# Approximate values from a learned model for possibly hypothetical materials

Crystal, Method, Remark, Electron barrier [eV]
Cd(0001)/1L-arsenene contact, ML-r2SCAN+rVV10 with HSE06 band edges, this method failed a lab check, 0.5
TiN(100)/1L-GaTe contact, ML-r2SCAN+rVV10 with HSE06 band edges, this method failed a lab check, 0.2
monolayer SnSe on Pb(100), ML-r2SCAN+rVV10 with HSE06 band edges, this method failed a lab check, 0.6
Re(0001)/1L-PbI2 contact, ML-r2SCAN+rVV10 with HSE06 band edges, this method failed a lab check, -0.1
monolayer antimonene on MoSi2(110), ML-r2SCAN+rVV10 with HSE06 band edges, this method failed a lab check, 0.7
monolayer MoS2 on NbSe2, ML-r2SCAN+rVV10 with HSE06 band edges, this method failed a lab check, 1.4
TaS2/1L-SnSe2 contact, ML-r2SCAN+rVV10 with HSE06 band edges, this method failed a lab check, 0.9
ZrSiSe/1L-SnS contact, ML-r2SCAN+rVV10 with HSE06 band edges, this method failed a lab check, 1.7
HfSiS/1L-ZrS3 contact, ML-r2SCAN+rVV10 with HSE06 band edges, this method failed a lab check, 0.2
Ru(10-11)/1L-MoSSe (S side down) contact, ML-r2SCAN+rVV10 with HSE06 band edges, this method failed a lab check, 0.7
Td-MoTe2/1L-ZrSe3 contact, ML-r2SCAN+rVV10 with HSE06 band edges, this method failed a lab check, 0.4
NiTe2/1L-HfSe2 contact, ML-r2SCAN+rVV10 with HSE06 band edges, this method failed a lab check, 0.2
graphite/1L-MoTe2 contact, ML-r2SCAN+rVV10 with HSE06 band edges, this method failed a lab check, 0.8
monolayer WSi2N4 on TaSe2, ML-r2SCAN+rVV10 with HSE06 band edges, this method failed a lab check, 2.3
graphite/1L-WS2 contact, ML-r2SCAN+rVV10 with HSE06 band edges, this method failed a lab check, 0.7
AuIn2(111)/1L-WS2 contact, ML-r2SCAN+rVV10 with HSE06 band edges, this method failed a lab check, 0.6